# Neural-network predictions for real and hypothetical materials (not calculations)

ML-DFT-r2SCAN gives the (211) surface of SrGa2TeS3 [Fddd] a valence band maximum below the vacuum level of 5.59 eV.
ML-DFT-r2SCAN gives the (1 1 6) face of La₂EuS₄ [I4̄2d] a valence band maximum below the vacuum level of 3.04 eV.
ML-r2SCAN+rVV10 predicts that the (0 1 0) face of Ba₂YInS₅ [Cmc2₁] has a valence band maximum below the vacuum level of 5.82 eV.
ML-DFT-r2SCAN gives the (10-1) surface of BiMg6ScO9 [P21/m] a valence band maximum below the vacuum level of 4.36 eV.
ML-DFT-r2SCAN predicts that the (0 0 1) face of Zn₂Sn₃V₂O₁₃ [P1̄] has a valence band maximum below the vacuum level of 7.57 eV.
ML-DFT-r2SCAN gives the (0 0 1) face of CaGe₂VO₇ [C2] a valence band maximum below the vacuum level of 5.33 eV.
ML-DFT-r2SCAN predicts that the (1 0 0) face of K₅InSe₄ [Pmn2₁] has a valence band maximum below the vacuum level of 3.59 eV.
ML-DFT-r2SCAN predicts that the (110) surface of Sc2SnO5 [Pnnm] has a valence band maximum below the vacuum level of 7.12 eV.
ML-DFT-r2SCAN predicts that the (0 1 0) face of Gd₃NbO₇ [Pnma] has a valence band maximum below the vacuum level of 5.08 eV.
ML-DFT-r2SCAN predicts that the (101̄4) face of KYSe₂ [R3̄m] has a valence band maximum below the vacuum level of 4.94 eV.
ML-DFT-r2SCAN gives the (1 1 1̄) face of Ba₃Al₂P₄ [C2/c] a valence band maximum below the vacuum level of 3.48 eV.
ML-DFT-r2SCAN gives the (1 1 0) face of PdCd₃O₄ [Pmn2₁] a valence band maximum below the vacuum level of 4.96 eV.
ML-r2SCAN+rVV10 predicts that the (001) surface of Na2BiSbSe4 [P2/m] has a valence band maximum below the vacuum level of 3.99 eV.
ML-r2SCAN+rVV10 predicts that the (1 0 0) face of KAcSe₂ [Fd3̄m] has a valence band maximum below the vacuum level of 4.79 eV.
ML-DFT-r2SCAN gives the (101̄2) face of Mg₂Al₂O₅ [P3̄m1] a valence band maximum below the vacuum level of 5.61 eV.
ML-r2SCAN+U+rVV10 gives the (101̄1) face of Y₂CoFeO₆ [R3̄] a valence band maximum below the vacuum level of 5.09 eV.